README: all listed values are machine-learned estimates of what the stated method would give and should not be cited as calculations or measurements. Some random noise has been added.

As for an overlayer of osmium(0001) on rutile-structured germanium dioxide (110) with 4.2 atoms/nm² of H at the buried interface (remark: this method failed a lab check: a work of adhesion's change between two substrates), the work of separation with estimated r2SCAN+rVV10 comes out at about 0.65 J/m^2.
Evaluating the best-site segregation energy (interface minus semiconductor interior) for one S atom in place of a host Ge atom placed at the scandium-on-germanium(111) interface (remark: an idealized interface) with estimated DFT-r2SCAN gives -4.4 eV.
Evaluating the work of separation (relaxed, with the impurity staying on whichever surface gives the lower energy) for the platinum(001)/yttrium disilicate (110) junction incorporating Ti at an areal density of 3.8 nm^-2 (remark: this method failed a lab check: a work of adhesion's change between two substrates) with estimated r2SCAN+rVV10 gives 2.1 J/m^2.
For a complex of a substitutional Li dopant and a substitutional P dopant (LiSi–PSi) in diamond cubic Si, estimated DFT-HSE06 gives the pair binding energy for neutral pair from neutral constituents (positive if bound) as 2.12 eV.
This section concerns Al on Ga's site next to Pd on Ga's site in CuAu-I ordered InGaAs2 (P-4m2, an ordered alloy), whose pairing energy (positive = bound) for neutral pair from neutral constituents in estimated DFT-HSE06 is 0.45 eV.
In the estimated r2SCAN+rVV10 description of lead(001) on TaN-ended ε-TaN-structured tantalum nitride (11-21) with 8.6 atoms of N per square nanometre where the two meet (remark: this method has passed no lab check, and failed one on pairs that react), the work of separation is about 0.9 J/m^2.
Within the estimated DFT-r2SCAN approximation, the relaxed work of separation (cost per unit area of detaching the film, with the impurity on the more favourable face) for the titanium nitride (001)/disilicon dinitride oxide (110) junction incorporating an amount of Al equivalent to 1/2 ML (remark: not checked against measurements) takes the value about 1.2 J/m^2.
Method: estimated DFT-HSE06; property: binding energy (positive if they attract) (between neutral defects); structure: the complex formed by Ru in an interstitial position and Ta in an interstitial position (Ru_i–Ta_i) in tetragonal SrTiO3 (I4/mcm); value: 1.29 eV.
The table lists the estimated DFT-r2SCAN work of separation (relaxed separated slabs minus the joined interface, per unit area, with the impurity on its preferred side) for copper(001) bonded to TiSi-ended pentatitanium trisilicide (10-11) with 10.7 atoms/nm² of F in between (remark: not checked against measurements) as about 0.25 J/m^2.
The estimated DFT-HSE06 data give the binding energy of the complex for neutral pair from neutral constituents (positive if bound) for a substitutional Ag impurity at the Ge site paired with a substitutional O impurity at the Si site in zincblende GeSi (ordered mixed crystal) as 2.10 eV.
The binding energy (positive if they attract) (between neutral defects) for Sc substituting for Si paired with Ru substituting for Ge (Sc_Si–Ru_Ge) in zincblende SiGe (an ordered alloy), according to estimated DFT-HSE06, is 1.72 eV.
Note on silver substituting for tungsten paired with a missing tungsten atom in 2H-WS₂: binding energy of the complex (neutral defects, > 0 is attractive) with estimated DFT-HSE06 is 0.3 eV.
The estimated DFT-HSE06 data give the binding energy (positive if they attract) (between neutral defects) for the Ag interstitial adjacent to Zn-site Fe in cubic zinc monoselenide as 0.92 eV.
Next is the sodium-cadmium pair (NaGe–CdSi) in zinc-blende Si<sub>0.5</sub>Ge<sub>0.5</sub> (F-43m, alloy in an ordered configuration), where estimated DFT-HSE06 puts the binding energy (positive if they attract) (between neutral defects) at 1.7 eV.
The interstitial detachment energy (cost of moving the added interstitial far from the cluster, all species neutral) obtained with estimated DFT-HSE06 for silicon-I containing Ru at an interstitial site attached to a dopant-vacancy complex of composition AlV is about 2.9 eV.
Estimated DFT-HSE06 Eb (positive = bound) for neutral pair from neutral constituents for the Co–Zr complex (CoSi–ZrSi) in zinc blende Si0.5Ge0.5 (an ordered alloy): 1.08 eV.
